Surrogate-model predictions

Fm-3m Al(111) on I4/mcm CuAl2(101) | estimated r2SCAN+rVV10 | work of separation per unit area: 2 J/m²